Estimated by a model fitted to DFT

At the ML-r2SCAN+rVV10 level, Pb(111) on Si-ended CoSi(111) (remark: this method has passed no lab check, and failed one on pairs that react) shows a reversible work per unit area to separate the interface into two free surfaces of 1.83 J m⁻².

At the ML-r2SCAN+rVV10 level, tetragonal Pd<sub>4</sub>S(100)/orthorhombic FeP<sub>2</sub>(001) (remark: this method failed a lab check: work of separation) shows a work per unit area to separate the interface into two free surfaces of 3.83 J m⁻².

According to ML-r2SCAN+rVV10, orthorhombic As<sub>2</sub>O<sub>5</sub>(100)/cubic SrTiO<sub>3</sub>(100) has a work per unit area to separate the interface into two free surfaces of 1.69 J m⁻².

According to ML-r2SCAN+rVV10, orthorhombic PtSi(101)/D03 Fe<sub>3</sub>Al(111) has a work per unit area to separate the interface into two free surfaces of 3.76 J m⁻².

At the ML-r2SCAN+rVV10 level, cubic DyH<sub>2</sub>(111)/stannite Cu<sub>2</sub>CdGeTe<sub>4</sub>(001) (remark: this method failed a lab check: work of separation) shows a work per unit area to separate the interface into two free surfaces of 1.15 J m⁻².

At the ML-r2SCAN+rVV10 level, I-42d MgGeAs2(100) on Pm-3m RbAu(100) shows a work per unit area to separate the interface into two free surfaces of 1.2 J m⁻².

At the ML-r2SCAN+rVV10 level, Im-3m W(110) on Pm-3m Ti3InN(111) shows a work per unit area to separate the interface into two free surfaces of 5.16 J m⁻².

According to ML-r2SCAN+rVV10, hexagonal Ti<sub>2</sub>GaC(10-10)/hcp Er(0001) has a work per unit area to separate the interface into two free surfaces of 2.49 J m⁻².